{"formula": "interface between Ta3Au and GaAs(001)", "xc": "ML-r2SCAN", "interfacial energy [J m-2]": 0.83}
{"formula": "Bi on BP(001)", "xc": "ML-r2SCAN", "interfacial energy [J m-2]": 1.04}
{"formula": "TaSi2 on GaP(110)", "xc": "ML-r2SCAN", "interfacial energy [J m-2]": 1.52}
{"formula": "interface between Er5Si3 and β-Ga2O3(100)", "xc": "ML-r2SCAN", "interfacial energy [J m-2]": -4.44}
{"formula": "interface between Y5Si3 and ZnTe(110)", "xc": "ML-r2SCAN", "interfacial energy [J m-2]": -0.69}
{"formula": "Pt2Ge on ZnTe(001)", "xc": "ML-r2SCAN", "interfacial energy [J m-2]": 0.73}
{"formula": "interface between NiGe and InGaAs2(001)", "xc": "ML-r2SCAN", "interfacial energy [J m-2]": 1.09}
{"formula": "ScCo on H-terminated diamond(001)", "xc": "ML-r2SCAN", "interfacial energy [J m-2]": 1.88}
{"formula": "interface between Er3Si5 and GaN(000-1)", "xc": "ML-r2SCAN", "interfacial energy [J m-2]": 0.05}
{"formula": "interface between LaPd3 and BP(001)", "xc": "ML-r2SCAN", "interfacial energy [J m-2]": 0.45}
{"formula": "interface between Ti5Sn3 and GaAs(001)", "xc": "ML-r2SCAN", "interfacial energy [J m-2]": -0.08}
{"formula": "interface between NbB and GaP(001)", "xc": "ML-r2SCAN", "interfacial energy [J m-2]": 1.33}
{"formula": "interface between Pt3Sn and GaAs(001)", "xc": "ML-r2SCAN", "interfacial energy [J m-2]": 0.29}
{"formula": "interface between VIr and ZnTe(110)", "xc": "ML-r2SCAN", "interfacial energy [J m-2]": 1.46}
{"formula": "interface between TiSi and N-terminated diamond(001)", "xc": "ML-r2SCAN", "interfacial energy [J m-2]": 1.85}
{"formula": "interface between CaMg2 and 6H-SiC(000-1)", "xc": "ML-r2SCAN", "interfacial energy [J m-2]": 1.23}
{"formula": "interface between YSe and Si(110), with F segregation", "xc": "ML-r2SCAN", "interfacial energy [J m-2]": -0.86}
{"formula": "interface between TiNi and c-BN(110)", "xc": "ML-r2SCAN", "interfacial energy [J m-2]": 2.67}
{"formula": "interface between V3Ge and Ge(111)", "xc": "ML-r2SCAN", "interfacial energy [J m-2]": 0.96}
{"formula": "interface between Pd5B2 and Ge(111)", "xc": "ML-r2SCAN", "interfacial energy [J m-2]": 0.15}
{"formula": "Yb3Si5 on Ga2AsSb(001)", "xc": "ML-r2SCAN", "interfacial energy [J m-2]": 0.27}
{"formula": "interface between V3Pd and β-Ga2O3(010)", "xc": "ML-r2SCAN", "interfacial energy [J m-2]": 0.56}
{"formula": "interface between Ti3Pt and O-terminated diamond(001)", "xc": "ML-r2SCAN", "interfacial energy [J m-2]": -5.40}
{"formula": "interface between Ir2Si and CdSe(0001)", "xc": "ML-r2SCAN", "interfacial energy [J m-2]": 1.22}
{"formula": "Ho on β-Ga2O3(100)", "xc": "ML-r2SCAN", "interfacial energy [J m-2]": -6.92}
{"formula": "Ni on F-terminated diamond(111)", "xc": "ML-r2SCAN", "interfacial energy [J m-2]": -3.21}
{"formula": "interface between La2Ni3 and InP(110)", "xc": "ML-r2SCAN", "interfacial energy [J m-2]": -2.10}
{"formula": "interface between Dy and 3C-SiC(110)", "xc": "ML-r2SCAN", "interfacial energy [J m-2]": 0.79}
{"formula": "interface between YPb3 and Si(111)", "xc": "ML-r2SCAN", "interfacial energy [J m-2]": 0.33}
{"formula": "interface between Y and c-BN(110)", "xc": "ML-r2SCAN", "interfacial energy [J m-2]": 1.04}
{"formula": "interface between ZrVSi and ZnO(10-10)", "xc": "ML-r2SCAN", "interfacial energy [J m-2]": -1.15}
{"formula": "interface between CaMg2 and GaN(10-10)", "xc": "ML-r2SCAN", "interfacial energy [J m-2]": 0.14}